README: all listed values are machine-learned estimates of what the stated method would give and should not be cited as calculations or measurements. Some random noise has been added.

In this work, the segregation energy (minimum dopant energy over interface sites minus its energy within the semiconductor) for tin at a site normally held by Si sitting between the ZrIr2 film and the Si(100) surface (remark: an idealized interface) at the ML-r²SCAN level is 0.28 eV.
Our ML-HSE06 estimate of the association energy (positive = bound) for neutral pair from neutral constituents for Mn on Ga's site next to interstitial Fe in InGaZnO4 (P2/m, an ordered alloy) is 0.41 eV.
Density functional theory with ML-r²SCAN puts the work of separation (relaxed separated slabs minus the joined interface, per unit area, with the impurity on its preferred side) for the Cu(111)/B-terminated NbB2(0001) (aluminium diboride type) junction incorporating zirconium at 12.0 atoms per nm² (remark: not checked against measurements) at 3.5 J/m^2.
The short answer is that the ML-r²SCAN best-site segregation energy (interface minus semiconductor interior) for interstitial molybdenum located at the Si(100)/MoN boundary (remark: an idealized interface) is -1.6 eV.
For Cu on Al's site next to interstitial Mo in theta-Al2O3 (C2/m), the binding energy of the complex (neutral pair from neutral constituents, positive if bound) at the ML-HSE06 level of theory is about 7.3 eV.
Modelling CuPd(110) bonded to VN(001) (rock salt type) with carbon at a coverage of 0.17 ML in between (remark: not checked against measurements) with ML-r²SCAN, one finds that the relaxed work of separation (cost per unit area of detaching the film, with the impurity on the more favourable face) is about 1.5 J/m^2.
As for the interface between In(101) and SrO(001) (rock salt type) containing 3.4e14 atoms/cm² of fluorine (remark: this method failed a lab check: a work of adhesion's change between two substrates), the impurity-modified work of separation with ML-r2SCAN+rVV10 comes out at 1.0 J/m^2.
Within the ML-r2SCAN+rVV10 approximation, the relaxed adhesion energy (work per area to split the interface, minimized over which surface keeps the impurity) for a film of Co(0001) on La2SiO5(100) (X1 oxyorthosilicate type) with fluorine impurities at 6.7e14 cm⁻² at the interface (remark: this method failed a lab check: a work of adhesion's change between two substrates) takes the value about 0.9 J/m^2.
The value we adopt for the ML-HSE06 binding energy of the complex for neutral defects (> 0 is attractive) of a defect pair of substitutional La on the Si site and substitutional Li on the Ge site in zinc blende SiGe (ordered alloy structure) is about 3.6 eV.
In the case of the Ru_i–Co_Ge center in diamond-cubic germanium, the binding energy (neutral defects, positive = bound) from ML-HSE06 is 1.7 eV.
When a layer of CoAl(110) on a substrate of Hf-terminated HfB2(0001) (aluminium diboride type) with nitrogen at an areal density of 9.4 nm^-2 sandwiched between them (remark: not checked against measurements) is treated with ML-r²SCAN, the interfacial work of separation is 2.5 J/m^2.
The ML-r²SCAN functional places the interfacial work of separation for B-terminated HfB2(0001) (aluminium diboride type) coated with Cu(111), with a sheet density of 5.2e14 hydrogen atoms per cm² at the boundary (remark: not checked against measurements) at 2.13 J/m^2.
The ML-r²SCAN functional places the relaxed separation energy per unit area for the K(110)/Si-terminated La2SiO5(010) (X1 oxyorthosilicate type) boundary decorated with a sheet density of 1.1e15 oxygen atoms per cm² (remark: not checked against measurements) at 0.0 J/m^2.
